formula & symmetry & system & method & remark & result \\
\hline
(0 0 1)-oriented AgPb2 surface & I4/mcm, No. 140 & - & ML-r2SCAN & - & hydrogen adsorption energy calculated with the r²SCAN functional 0.5 eV \\
(0 0 1)-oriented SrIr2Si2 surface & I4/mmm, No. 139 & - & ML-LDA & - & work function Φ 1.9 eV \\
Ca2Mg2Si2Sn2Rh & I4/mmm, No. 139 & - & ML-r2SCAN & - & intraband plasma frequency 3.6 eV \\
YIrSb2 & Cmcm & (131) surface & ML-r2SCAN & - & work function Φ 4.1 eV \\
SrCaLaBiO6 & Pc, No. 7 & - & ML-r2SCAN & - & clamped-ion dielectric permittivity ε(∞) 4.2 \\
amorphous Zr0.69La0.17Ge0.14O1.915 & - & - & ML-r²SCAN+rVV10 & a learned potential made the glass & tensile modulus 117 GPa \\
Li6MgScAl3SnO12 & C2 & - & ML-HSE06 & - & estimated band gap E_g 6.3 eV \\
amorphous Al0.5Ge0.43Ca0.07O1.68 & - & - & ML-r2SCAN & a learned potential made the glass & total dielectric constant (electronic + ionic) 9 \\
amorphous Si0.52Y0.24La0.18Ti0.06O1.79 & - & - & ML-r2SCAN & a learned potential made the glass & per-atom formation energy -3.3 eV per atom \\
NiAl (110) contact on RbCl (100) & - & - & ML-r²SCAN+rVV10 with HSE06 band edges & this method failed a lab check & n-type barrier height 3.1 eV \\
CaMgGaCu & C2/m & - & ML-r2SCAN & - & intraband plasma frequency 4.4 eV \\
CoPd3Sb4 & Pm & - & ML-r2SCAN & - & heat of formation -0.3 eV per atom \\